# Output of a DFT surrogate for real and hypothetical materials

[an ML model of the study of a defect (r2SCAN, against HSE06's band edges)] tetragonal GaAlN2 (P-4m2, #115), point defect B_N (remark: further charges may be stable): defect formation energy at mid-gap under the most favorable growth conditions = 5.60 eV
[ML-DFT (r2SCAN)] CoNiCuGe2 (P3m1): bulk modulus B0 = 156 GPa